Surrogate-model predictions

compound, theory, remark, result
hexagonal niobium nitride (10-10) grown on tetragonal zirconium dihydride (101), ML-predicted r2SCAN+rVV10, -, interface separation energy 2.68 J/m2
hexagonal barium nickelate (11-20) grown on tetragonal gold(I) iodide (001), ML-predicted r2SCAN+rVV10, -, interface separation energy 0.37 J/m2
hexagonal molybdenum ditelluride (0001) grown on trigonal BaMg2Sb2(0001), ML-predicted r2SCAN+rVV10, -, interface separation energy 0.37 J/m2
cubic PdCu3(100) grown on orthorhombic LaRh(010), ML-predicted r2SCAN+rVV10, -, interface separation energy 2.47 J/m2
R-3m Bi2Se3(0001) on Fm-3m AgBr(111), ML-predicted r2SCAN+rVV10, -, interface separation energy 0.44 J/m2
film of lithium(110) on niobium pentoxide (111), ML-predicted r2SCAN+rVV10, this method failed a lab check: a work of adhesion's change between two substrates, work of interfacial separation per unit area 2.18 J/m2
monoclinic tantalum diarsenide (10-1) grown on cubic TmAu(111), ML-predicted r2SCAN+rVV10, -, interface separation energy 2.48 J/m2
hexagonal cadmium(0001) grown on monoclinic calcium orthovanadate (201), ML-predicted r2SCAN+rVV10, this method failed a lab check: work of separation, interface separation energy 0.51 J/m2
Fm-3m Li2Te(111) on P-3m1 SrZn2P2(0001), ML-predicted r2SCAN+rVV10, -, interface separation energy 0.55 J/m2
cubic YAg(100) grown on orthorhombic SrNbO3(010), ML-predicted r2SCAN+rVV10, -, interface separation energy 2.21 J/m2
orthorhombic IrGe(001) grown on cubic lead selenide (100), ML-predicted r2SCAN+rVV10, this method failed a lab check: work of separation, interface separation energy 1 J/m2
C2/m BaBiO3(010) on R3m CsGeI3(11-20), ML-predicted r2SCAN+rVV10, -, interface separation energy 0.76 J/m2
orthorhombic nickel monoboride (010) grown on tetragonal cadmium tin arsenide (110), ML-predicted r2SCAN+rVV10, this method failed a lab check: work of separation, interface separation energy 1.28 J/m2
cubic tantalum(110) grown on tetragonal bismuth oxychloride (001), ML-predicted r2SCAN+rVV10, this method failed a lab check: work of separation, interface separation energy 0.84 J/m2
cubic LuRh2(100) grown on cubic lead(100), ML-predicted r2SCAN+rVV10, -, interface separation energy 2.54 J/m2
Pnnm Pd2B(010) on Pm-3m TbZn(100), ML-predicted r2SCAN+rVV10, -, interface separation energy 3.38 J/m2
cubic cobalt(110) grown on tetragonal tin monoxide (001), ML-predicted r2SCAN+rVV10, this method failed a lab check: work of separation, interface separation energy 1.47 J/m2
tetragonal dimolybdenum boride (001) grown on tetragonal lead chlorofluoride (001), ML-predicted r2SCAN+rVV10, this method failed a lab check: work of separation, interface separation energy 1.13 J/m2
Cmcm BaPdS2(110) on Pnma SrH2(001), ML-predicted r2SCAN+rVV10, -, interface separation energy 0.88 J/m2
Os(0001) on VN(110) (rock salt structure), ML-predicted r2SCAN+rVV10, "this method has passed no lab check, and failed one on pairs that react", work of interfacial separation per unit area 3.94 J/m2
orthorhombic divanadium carbide (110) grown on cubic NdCd(100), ML-predicted r2SCAN+rVV10, -, interface separation energy 3.46 J/m2
cubic LaCd(110) grown on cubic thorium(100), ML-predicted r2SCAN+rVV10, -, interface separation energy 1.75 J/m2
orthorhombic hafnium digermanide (010) grown on cubic barium oxide (100), ML-predicted r2SCAN+rVV10, this method failed a lab check: work of separation, interface separation energy 1.9 J/m2
orthorhombic Pd2B(110) grown on hexagonal pentatitanium trisilicide (10-11), ML-predicted r2SCAN+rVV10, -, interface separation energy 3.76 J/m2
"tetragonal manganese aluminum (001) grown on cubic iron(II,III) oxide (100)", ML-predicted r2SCAN+rVV10, -, interface separation energy 3.03 J/m2
tetragonal dititanium nitride (110) grown on cubic silver(111), ML-predicted r2SCAN+rVV10, -, interface separation energy 2.64 J/m2
film of titanium(0001) on O-terminated PtCoO2(0001), ML-predicted r2SCAN+rVV10, "this method has passed no lab check, and failed one on pairs that react", work of interfacial separation per unit area 6.8 J/m2
hexagonal Hf5Si3(10-10) grown on cubic copper niobium selenide (110), ML-predicted r2SCAN+rVV10, this method failed a lab check: work of separation, interface separation energy 2.32 J/m2
cubic tantalum(110) grown on tetragonal zinc silicon arsenide (100), ML-predicted r2SCAN+rVV10, this method failed a lab check: work of separation, interface separation energy 2.83 J/m2
P63/mmc Ho(10-10) on Pm-3m ScAl3(100), ML-predicted r2SCAN+rVV10, -, interface separation energy 2.67 J/m2
film of cerium(111) on B-terminated rhenium diboride (0001), ML-predicted r2SCAN+rVV10, "this method has passed no lab check, and failed one on pairs that react", work of interfacial separation per unit area 3.74 J/m2
Im-3 IrSb3(110) on F-43m BN(110), ML-predicted r2SCAN+rVV10, -, interface separation energy 0.95 J/m2